Machine-learning estimates, not calculations

crystal	symmetry	case	method	result
alpha-Al2O3	R-3c	B on Al's site next to C on Al's site	surrogate HSE06 hybrid DFT	binding energy (positive if they attract) (B_Al(+1) + C_Al(+2) → B_Al–C_Al(+3)) 0.73 eV
zinc blende boron nitride	-	Zn substitutional on B next to a B vacancy defect	ML-HSE06 hybrid DFT	binding energy (positive if they attract) (Fermi level at the conduction band's bottom) -1.48 eV
aluminium nitride	-	Y_Al–Be_i	ML-HSE06 hybrid DFT	binding energy (positive if they attract) (between neutral defects) 0.46 eV
wurtzite beryllium monoxide	P63mc, #186	As_Be–Sr_Be	ML-HSE06 hybrid DFT	binding energy (positive if they attract) (Fermi level at the valence band's top) -1.01 eV
hafnium zirconate	Pc, #7	Ca_Hf–Y_Zr, ordered alloy phase	ML-HSE06 hybrid DFT	binding energy (positive if they attract) (Ca_Hf(0) + Y_Zr(+1) → Ca_Hf–Y_Zr(+1)) 0.8 eV
baddeleyite-type hafnium(IV) oxide	-	Be_i–O_i	ML-HSE06 hybrid DFT	binding energy (positive if they attract) (Be_i(+2) + O_i(+1) → Be_i–O_i(+3)) -0.38 eV
rhombohedral lanthanum aluminium oxide	R-3c, #167	In_Al–Li_Al	surrogate HSE06 hybrid DFT	binding energy (positive if they attract) (Fermi level at the conduction band's bottom) 0.03 eV
elemental silicon	-	Se_Si–Cr_i	surrogate HSE06 hybrid DFT	binding energy (positive if they attract) (Se_Si(+1) + Cr_i(+1) → Se_Si–Cr_i(+2)) 0.2 eV
germanium	-	P_Ge–Pt_Ge	ML-predicted HSE06 hybrid DFT	binding energy (positive if they attract) (P_Ge(+1) + Pt_Ge(0) → P_Ge–Pt_Ge(+1)) 0.43 eV
2H-tungsten(IV) selenide	P63/mmc, #194	Zr_W–Cu_i	surrogate HSE06 hybrid DFT	binding energy (positive if they attract) (between neutral defects) 1.76 eV
4H-silicon carbide	-	B substitutional on Si paired with a Mn substitutional on C	ML-estimated HSE06 hybrid DFT	binding energy (positive if they attract) (Fermi level at the conduction band's bottom) 0.66 eV
alpha-quartz silicon(IV) oxide	-	P_O–F_i	ML-HSE06 hybrid DFT	binding energy (positive if they attract) (P_O(+1) + F_i(-1) → P_O–F_i(0)) 3.12 eV
sphalerite (zinc monosulfide)	-	Zr_Zn–Mn_i	ML-estimated HSE06 hybrid DFT	binding energy (positive if they attract) (Zr_Zn(+1) + Mn_i(+1) → Zr_Zn–Mn_i(+2)) 0.13 eV
gallium monoarsenide	-	Al_Ga–As_Ga	ML-HSE06 hybrid DFT	binding energy (positive if they attract) (Al_Ga(0) + As_Ga(0) → Al_Ga–As_Ga(0)) 0.08 eV
zinc monoxide	-	Be_Zn–Lu_Zn	ML-HSE06 hybrid DFT	binding energy (positive if they attract) (between neutral defects) 0.17 eV
wurtzite GaN	P63mc	Ba on Ga's site next to Cu on Ga's site	estimated HSE06 hybrid DFT	binding energy (positive if they attract) (Ba_Ga(-1) + Cu_Ga(-1) → Ba_Ga–Cu_Ga(-2)) 0.11 eV
zinc-blende AlAs	F-43m	F on As's site next to N on As's site	ML-estimated HSE06 hybrid DFT	binding energy (positive if they attract) (F_As(0) + N_As(0) → F_As–N_As(0)) 0.42 eV
bixbyite diindium trioxide	Ia-3, #206	Ca_In–S_O	ML-predicted HSE06 hybrid DFT	binding energy (positive if they attract) (Ca_In(-1) + S_O(+4) → Ca_In–S_O(+3)) 2.25 eV
indium gallium zinc oxide	P2/m, #10	Li_Zn–Na_i, ordered alloy phase	ML-estimated HSE06 hybrid DFT	binding energy (positive if they attract) (Li_Zn(-1) + Na_i(+1) → Li_Zn–Na_i(0)) 0.65 eV
beta-gallium sesquioxide	-	Nb_Ga–O_Ga	ML-HSE06 hybrid DFT	binding energy (positive if they attract) (Nb_Ga(+1) + O_Ga(0) → Nb_Ga–O_Ga(+1)) 1.51 eV
monoclinic ZrO2	P21/c	Sb on Zr's site next to Ti on Zr's site	estimated HSE06 hybrid DFT	binding energy (positive if they attract) (Sb_Zr(+1) + Ti_Zr(+1) → Sb_Zr–Ti_Zr(+2)) 0.02 eV
carbon	Fd-3m, #227	substitutional nitrogen neighboring interstitial vanadium	ML-predicted HSE06 hybrid DFT	binding energy (positive if they attract) (Fermi level at the conduction band's bottom) 2.96 eV
zircon-type hafnium(IV) silicate	-	Al_Hf–C_Hf	surrogate HSE06 hybrid DFT	binding energy (positive if they attract) (Al_Hf(0) + C_Hf(+1) → Al_Hf–C_Hf(+1)) 0.93 eV
tetragonal strontium titanium trioxide	-	Fe_Ti–Lu_Sr	ML-estimated HSE06 hybrid DFT	binding energy (positive if they attract) (Fe_Ti(-1) + Lu_Sr(+1) → Fe_Ti–Lu_Sr(0)) -0.04 eV
tetragonal rutile tin(IV) oxide	-	Sc_Sn–N_i	ML-HSE06 hybrid DFT	binding energy (positive if they attract) (Sc_Sn(-1) + N_i(+2) → Sc_Sn–N_i(+1)) 1.62 eV
cuprite (red copper oxide)	-	oxygen vacancy neighboring interstitial vanadium	estimated HSE06 hybrid DFT	binding energy (positive if they attract) (v_O(0) + vanadium_i(0) → v_O–vanadium_i(0)) 0.57 eV
magnesium monoxide	-	Al_Mg–Li_i	surrogate HSE06 hybrid DFT	binding energy (positive if they attract) (Fermi level at mid-gap) -0.37 eV
CuAu-I ordered InGaAs2	-	P_In–H_i, ordered alloy phase	estimated HSE06 hybrid DFT	binding energy (positive if they attract) (P_In(0) + H_i(+1) → P_In–H_i(+1)) 1.17 eV
argutite (germanium(IV) oxide)	-	C_i–H_i	ML-estimated HSE06 hybrid DFT	binding energy (positive if they attract) (C_i(+2) + H_i(+1) → C_i–H_i(+3)) -0.1 eV
zinc-blende SiGe	-	Be_i–N_i, ordered alloy phase	ML-HSE06 hybrid DFT	binding energy (positive if they attract) (Fermi level at the conduction band's bottom) 1.03 eV
rutile TiO2	P42/mnm	Ag on Ti's site next to interstitial F	ML-estimated HSE06 hybrid DFT	binding energy (positive if they attract) (Fermi level at mid-gap) 0.11 eV
2H-moly disulfide	P63/mmc, #194	Br_S–Sn_Mo	ML-estimated HSE06 hybrid DFT	binding energy (positive if they attract) (Br_S(+1) + Sn_Mo(-1) → Br_S–Sn_Mo(0)) 0.58 eV